Surrogate-model predictions

surrogate HSE06 predicts that the F_{O}–Mn_{i} center in magnesium oxide (remark: shallow levels aren't counted) has a charge-state transition level (+2/+3) referenced to the VBM of 2.59 eV. ML-predicted r2SCAN predicts that interstitial gallium (Ga_{i}) diffusion in monoclinic ordered Hf0.5Zr0.5O2 (space group Pc, monoclinic) (ordered ferroelectric, q=-1) has a migration barrier of 1.21 eV. surrogate HSE06 predicts that the C_{O}–Fe_{Al} center in α-alumina (remark: shallow levels aren't counted) has a charge-state transition level (-2/-1) referenced to the VBM of 5.33 eV. surrogate HSE06 predicts that the S_{Si}–Cr_{i} center in silicon has a pair binding energy (S_{Si}^{•} + Cr_{i}^{•} → (S_{Si}–Cr_{i})^{••}, energy cost of separating the pair) of 0.43 eV. estimated r2SCAN gives interstitial iodine (I_{i}) diffusion in orthorhombic hafnium oxide (space group Pca21, orthorhombic) (polar orthorhombic, q=-1) a migration barrier of 1.12 eV. ML-estimated HSE06 gives the W_{Cu}–W_{Cu} center in cubic cuprous oxide (space group Pn-3m, cubic) a pair binding energy (Fermi energy at the valence band edge, energy cost of separating the pair) of -0.31 eV. surrogate HSE06 predicts that the Ge_{In}–Re_{In} center in indium phosphide has a pair binding energy (neutral defects, energy cost of separating the pair) of 0 eV. ML-HSE06 predicts that the I_{O}–Sr_{Zr} center in monoclinic zirconia (space group P21/c, monoclinic) has a pair binding energy (I_{O}^{•} + Sr_{Zr}^{×} → (I_{O}–Sr_{Zr})^{•}, energy cost of separating the pair) of 1.38 eV. ML-HSE06 gives the Hf_{Be}–Va_{Be} center in wurtzite beryllium oxide (space group P63mc, hexagonal) a pair binding energy (Hf_{Be}^{•} + Va_{Be}′′ → (Hf_{Be}–Va_{Be})′, energy cost of separating the pair) of 1.91 eV. estimated HSE06 gives the Cl_{i}–Cl_{i} center in germanium (remark: shallow levels aren't counted) a charge-state transition level (0/+2) under the CBM of 0.38 eV. surrogate r2SCAN predicts that interstitial cobalt (Co_{i}) diffusion in cubic silicon carbide (space group F-43m, cubic) (3C, q=0) has a migration barrier of 1.59 eV. ML-r2SCAN predicts that interstitial bromine (Br_{i}) diffusion in tetragonal tin dioxide (space group P42/mnm, tetragonal) (rutile, q=+3) has a migration barrier of 1.11 eV. ML-predicted HSE06 predicts that the B_{Ga}–Va_{Ga} center in monoclinic gallium oxide has a pair binding energy (neutral defects, energy cost of separating the pair) of 0.42 eV. ML-r2SCAN predicts that interstitial molybdenum (Mo_{i}) diffusion in tetragonal germanium dioxide (space group P42/mnm, tetragonal) (rutile, q=+3) has a migration barrier of 2.14 eV. surrogate HSE06 gives Li on Si's site next to interstitial Li in α-quartz SiO2 (space group P3221) a pair binding energy (neutral defects, energy cost of separating the pair) of 7.71 eV. estimated HSE06 gives the F_{O}–P_{O} center in zircon-type hafnium silicate a pair binding energy (F_{O}^{•} + P_{O}^{•••••} → (F_{O}–P_{O})^{••••••}, energy cost of separating the pair) of -1.46 eV.